Estimates for ideal, clean interfaces

surrogate r²SCAN+rVV10 predicts that F-43m BeTe(110) on F-43m YPtSb(110) has a work of separation of 0.76 J/m². surrogate r²SCAN+rVV10 gives Fd-3m HfMo2(111) on P-31c Ti3O(10-10) a work of separation of 4.75 J/m². surrogate r²SCAN+rVV10 predicts that AlF3(11-20) (R-3c) covered by SrY2O4(001) (Pnma) has a work of separation of 1.57 J/m². surrogate r²SCAN+rVV10 predicts that P4/mcc NbTe4(100) on Immm V3B4(110) has a work of separation of 1.29 J/m². surrogate r²SCAN+rVV10 predicts that Pm-3m ScRh3(110) on Fm-3m Li2Te(111) (remark: this method failed a lab check: work of separation) has a work of separation of 1.58 J/m². surrogate r²SCAN+rVV10 gives Co2MnGe(110) (Fm-3m) covered by V3Sn(110) (Pm-3n) a work of separation of 5.01 J/m². surrogate r²SCAN+rVV10 predicts that Cmcm SrSn(111) on F-43m ScPtSb(100) (remark: this method failed a lab check: work of separation) has a work of separation of 1.3 J/m². surrogate r²SCAN+rVV10 gives CaHBr(001) (P4/nmm) covered by Mg(0001) (P6_3/mmc) (remark: this method failed a lab check: work of separation) a work of separation of 0.12 J/m². surrogate r²SCAN+rVV10 gives P-6m2 MoC(11-20) on Pm-3n Nb3Pt(110) a work of separation of 4.74 J/m². surrogate r²SCAN+rVV10 gives I4/m Nb5Te4(110) on P-3m1 BaMg2Sb2(10-11) (remark: this method failed a lab check: work of separation) a work of separation of 0.41 J/m². surrogate r²SCAN+rVV10 gives CrO2(100) (P4_2/mnm) covered by In(101) (I4/mmm) a work of separation of 1.22 J/m². surrogate r²SCAN+rVV10 predicts that P63/mmc Ti2GaC(10-10) on P63/mmc Hf2S(0001) has a work of separation of 2.64 J/m². surrogate r²SCAN+rVV10 gives TiO2(112) (I4_1/amd) covered by CaSnO3(10-14) (R-3) a work of separation of 1.2 J/m². surrogate r²SCAN+rVV10 predicts that Si(111) (Fd-3m) covered by Ni3Si(111) (Pm-3m) (remark: this method failed a lab check: work of separation) has a work of separation of 3.33 J/m². surrogate r²SCAN+rVV10 predicts that P63/mmc Hf(10-10) on Pnma Ca2Sn(100) (remark: this method failed a lab check: work of separation) has a work of separation of 1.99 J/m². surrogate r²SCAN+rVV10 gives P4/mmm NbRu(111) on P63/mmc Zr(0001) a work of separation of 4.65 J/m². surrogate r²SCAN+rVV10 gives PrN(100) (Fm-3m) covered by SnNb2O6(100) (C2/c) a work of separation of 0.75 J/m². surrogate r²SCAN+rVV10 gives the Ta(110)–GeO2(101) (rutile structure) interface (remark: this method failed a lab check: a work of adhesion's change between two substrates) a work of separation of 4.96 J/m². surrogate r²SCAN+rVV10 gives Ru4Si3(001) (Pnma) covered by Ag(100) (Fm-3m) a work of separation of 2.35 J/m². surrogate r²SCAN+rVV10 predicts that TiW(100) (Fd-3m) [bcc (100)] covered by InTe(111) (Fm-3m) has a work of separation of 2.54 J/m². surrogate r²SCAN+rVV10 gives KF(100) (Fm-3m) covered by DyNiSb(110) (F-43m) a work of separation of 0.58 J/m². surrogate r²SCAN+rVV10 gives Bi2Ru2O7(100) (Fd-3m) covered by Au(100) (Fm-3m) a work of separation of 1.25 J/m². surrogate r²SCAN+rVV10 gives Ca2SnO4(010) (Pbam) covered by ZrOS(110) (P2_13) a work of separation of 1.95 J/m². surrogate r²SCAN+rVV10 gives LuPd(110) (Pm-3m) covered by Pd3Sn(111) (Pm-3m) a work of separation of 3.08 J/m². surrogate r²SCAN+rVV10 gives Nb(111) (Im-3m) covered by WSi2(001) (I4/mmm) a work of separation of 4.76 J/m². surrogate r²SCAN+rVV10 gives SrSnO3(010) (Pnma) covered by AgIn5Se8(001) (P-42m) a work of separation of 0.61 J/m². surrogate r²SCAN+rVV10 gives P6/mmm YGa2(0001) on I41/amd TiO2(101) (remark: this method failed a lab check: work of separation) a work of separation of 2.51 J/m². surrogate r²SCAN+rVV10 predicts that Cs2PbCl6(111) (Fm-3m) covered by CoSi2(111) (Fm-3m) (remark: this method failed a lab check: work of separation) has a work of separation of 1.12 J/m². surrogate r²SCAN+rVV10 predicts that Mo2C(010) (Pbcn) covered by Ta2N(10-10) (P-31m) has a work of separation of 7.01 J/m². surrogate r²SCAN+rVV10 predicts that Pmmn Ag3Sn(100) on Fm-3m Li2Te(111) (remark: this method failed a lab check: work of separation) has a work of separation of 0.48 J/m². surrogate r²SCAN+rVV10 predicts that TiRe(110) (Pm-3m) covered by TaAs(001) (I4_1md) has a work of separation of 5 J/m². surrogate r²SCAN+rVV10 gives SrZnF4(001) (I4_1/a) covered by Cu3TaS4(100) (P-43m) a work of separation of 0.67 J/m².